Crystal, Space group, Method, Heat of formation [eV/atom]
Na3Tl3CaBr8, "R-3m, rhombohedral", ML-r2SCAN, -1.5
Cs4SiSnGe2SbPb, I-4, ML-r²SCAN+rVV10, -0.3
Tb4ZrSi2B2Mo, "P21/c, monoclinic", ML-r2SCAN, -0.6
Cu2ZnIn2S5, C2221, ML-r²SCAN+rVV10, -0.7
Ag6SnGe2Se6S3, Cmc21, ML-r²SCAN+rVV10, -0.2
ZrIn9Ni2Te3Au2, "Pca21, orthorhombic", ML-r2SCAN, -0.3
ScY3S6, "R-3, rhombohedral", ML-r²SCAN+rVV10, -2.4
Sr2Mg9ZnAs8, "Pmmn, orthorhombic", ML-r²SCAN+rVV10, -0.9
Te2NiSi3, Cm, ML-r²SCAN+rVV10, 0.0
C18H8N4Se2Te2, "P-1, triclinic", ML-r²SCAN+rVV10, 0.2
Be18Si5C14, P-4m2, ML-r2SCAN, -0.2
LaInNi, "Cm, monoclinic", ML-r2SCAN, -0.5